Calculated results with some random noise added

{"formula": "fluorite-type nickel disilicide", "case": "As–vacancy pair moving on the Si sublattice", "xc": "approximate r2SCAN", "ΔEm for 3D migration [eV]": 1.95}
{"formula": "hafnium orthosilicate (HfSiO4)", "sg": "No. 141", "case": "H_i–Si_Hf center", "xc": "approximate HSE06", "E_bind (Si_Hf^{0} + H_i^{-1} → (Si_Hf-H_i)^{-1}, positive if bound) [eV]": 2.8}
{"formula": "bixbyite yttrium(III) oxide", "case": "V_O–Al_Y center", "xc": "approximate HSE06", "(−1/−2) CTL above the VBM [eV]": 5.04}
{"formula": "4H-silicon carbide", "sg": "No. 186", "case": "V_Si–S_C center", "xc": "approximate HSE06", "remark": "S_C–v_Si can rearrange into a lower defect; v_Si can rearrange into a lower defect", "E_bind (S_C^{+2} + V_Si^{-2} → (S_C-V_Si)^{0}, positive if bound) [eV]": 5.05}
{"formula": "ZnTe", "sg": "F-43m", "case": "Al on Zn's site next to a vacancy of Te", "xc": "approximate HSE06", "remark": "the host may rearrange around Al_Zn–v_Te(0); Al_Zn–v_Te can rearrange into a lower defect; v_Te can rearrange into a lower defect", "E_bind (neutral pair from neutral constituents, positive if bound) [eV]": 0.75}
{"formula": "beta-Ga2O3", "sg": "C2/m", "case": "Fe on Ga's site next to In on Ga's site", "xc": "approximate HSE06", "(+1/0) CTL above the VBM [eV]": 0.97}
{"formula": "disilicon dinitride oxide (Si2N2O)", "sg": "No. 36", "case": "O_N–O_N center", "xc": "approximate HSE06", "remark": "the host may rearrange around O_N–O_N(0); the host may rearrange around O_N–O_N(-1)", "(0/−1) CTL below the CBM [eV]": 1.18}
{"formula": "alpha-stannous oxide", "sg": "No. 129", "case": "V_O–Na_Sn center", "xc": "approximate HSE06", "E_bind (neutral pair from neutral constituents, positive if bound) [eV]": 0.13}
{"formula": "GaP", "sg": "F-43m", "case": "Zn migration by the vacancy mechanism, zinc-blende, on Ga's site, paired with a vacancy of Ga, charge -4", "xc": "approximate r2SCAN", "remark": "The guest and the vacancy have formal charges of one sign, so they may repel, and be kept together only by the definition", "ΔEm for 3D migration [eV]": 2.06}
{"formula": "aluminum arsenide (AlAs)", "case": "V_As–Si_Al center", "xc": "approximate HSE06", "remark": "Si_Al–v_As can rearrange into a lower defect", "E_bind (Si_Al^{+1} + V_As^{-1} + e⁻ → (Si_Al-V_As)^{-1}, positive if bound) [eV]": 0.95}
{"formula": "silicon (Si)", "case": "Na_i–In_Si center", "xc": "approximate HSE06", "E_bind (neutral pair from neutral constituents, positive if bound) [eV]": 1.77}
{"formula": "alpha-aluminium oxide", "case": "V_O–Ga_Al center", "xc": "approximate HSE06", "E_bind (Ga_Al^{-1} + V_O^{0} → (Ga_Al-V_O)^{-1}, positive if bound) [eV]": 1.59}
{"formula": "La2O3", "sg": "P-3m1", "case": "N migration by the vacancy mechanism, hexagonal, on O's site, paired with a vacancy of O, charge +1", "xc": "approximate r2SCAN", "2D migration barrier in the (0 0 1) plane [eV]": 0.81}
{"formula": "rhombohedral yttrium oxyfluoride", "case": "In hopping between interstitial positions, q = +3", "xc": "approximate HSE06", "remark": "r2SCAN's barrier changed by +0.36 eV from the smaller supercell to the larger, so it may not be converged in the cell's size; In r2SCAN the search met a form with two or more host atoms on other elements' sites, 3.2 eV under the path's top; The lowest form's or the saddle's largest moves, in the smaller cell and then in HSE06, add up to over 0.8 Å, so HSE06's value is less sure", "2D migration barrier in the (0 0 1) plane [eV]": 3.41}
{"formula": "HZO (HfZrO4)", "sg": "No. 7", "case": "Sc_Hf–Mg_Hf center, an ordered alloy", "xc": "approximate HSE06", "remark": "the host may rearrange around Mg_Hf–Sc_Hf(0)", "(0/−1) CTL above the VBM [eV]": 0.44}
{"formula": "SrTiO3", "sg": "I4/mcm", "case": "Ga migration by the interstitial mechanism, tetragonal, charge +3", "xc": "approximate r2SCAN", "ΔEm for 3D migration [eV]": 1.01}
{"formula": "wurtzite GaN", "sg": "P63mc", "case": "Fe on Ga's site next to Li on Ga's site", "xc": "approximate HSE06", "(+1/0) CTL above the VBM [eV]": 0.72}
{"formula": "germanium (Ge)", "case": "V_Ge–Si_Ge center", "xc": "approximate HSE06", "remark": "Si_Ge–v_Ge(-4) is lower with its parts further apart; at or just beyond a band edge in HSE06", "(−3/−4) CTL below the CBM [eV]": -0.62}
{"formula": "monoclinic HfO2", "sg": "P21/c", "case": "Si on Hf's site next to interstitial Cu", "xc": "approximate HSE06", "E_bind (Si_Hf^{0} + Cu_i^{+1} → (Si_Hf-Cu_i)^{+1}, positive if bound) [eV]": 0.98}
{"formula": "tetragonal rutile stannic oxide", "case": "Zn_Sn–Ta_Sn center", "xc": "approximate HSE06", "(0/−1) CTL above the VBM [eV]": 0.89}
{"formula": "CuAu-type As2GaIn", "case": "V_As–Si_In center, an ordered alloy", "xc": "approximate HSE06", "E_bind (Fermi energy at the valence band edge, positive if bound) [eV]": -0.77}
{"formula": "bixbyite In2O3", "sg": "Ia-3", "case": "Ga on In's site next to interstitial F", "xc": "approximate HSE06", "remark": "Ga_In–F_i can rearrange into a lower defect; F_i can rearrange into a lower defect", "E_bind (Ga_In^{0} + F_i^{-1} → (Ga_In-F_i)^{-1}, positive if bound) [eV]": 0.33}
{"formula": "hexagonal boron nitride", "case": "H_i–Si_B center", "xc": "approximate HSE06", "E_bind (neutral pair from neutral constituents, positive if bound) [eV]": 4.15}
{"formula": "α-quartz germanium oxide", "case": "S–vacancy pair moving on the O sublattice, q = 0", "xc": "approximate HSE06", "remark": "The program warned of excitonic_instability at the lowest form or on the highest hop, so an electronic state may not be the lowest; At the highest saddle the closed shell isn't the lowest electronic state", "E_mig along [0 0 1] [eV]": 3.79}
{"formula": "alpha-quartz silicon dioxide", "case": "H_i–F_O center", "xc": "approximate HSE06", "(+2/0) CTL above the VBM [eV]": 3.16}
{"formula": "gallium(III) arsenide (GaAs)", "case": "Cu_Ga–B_Ga center", "xc": "approximate HSE06", "E_bind (B_Ga^{0} + Cu_Ga^{-1} → (B_Ga-Cu_Ga)^{-1}, positive if bound) [eV]": 0.51}
{"formula": "2H-molybdenum(IV) sulfide", "sg": "No. 194", "case": "V_S", "xc": "approximate HSE06", "(−1/−2) CTL above the VBM [eV]": 1.43}
{"formula": "zinc(II) oxide (ZnO)", "case": "Li_Zn–Li_Zn center", "xc": "approximate HSE06", "remark": "Li_Zn probably holds its hole too weakly here", "E_bind (Fermi energy at mid-gap, positive if bound) [eV]": -0.26}
{"formula": "2H-WS2", "sg": "P63/mmc", "case": "C on S's site next to Mo on W's site", "xc": "approximate HSE06", "E_bind (neutral pair from neutral constituents, positive if bound) [eV]": -0.38}
{"formula": "2H-tungsten diselenide", "case": "V_W–Cl_Se center", "xc": "approximate HSE06", "remark": "Cl_Se–v_W(-3) may not be converged; at or just beyond a band edge in HSE06", "(−2/−3) CTL above the VBM [eV]": 1.98}
{"formula": "wurtzite AlN", "sg": "P63mc", "case": "Ge on Al's site next to Zr on Al's site", "xc": "approximate HSE06", "remark": "the host may rearrange around Ge_Al–Zr_Al(-2)", "E_bind (Ge_Al^{-1} + Zr_Al^{-1} → (Ge_Al-Zr_Al)^{-2}, positive if bound) [eV]": 1.55}
{"formula": "ruthenium metal (Ru)", "case": "Mn–vacancy pair moving on the Ru sublattice", "xc": "approximate r2SCAN", "ΔEm for 3D migration [eV]": 2.13}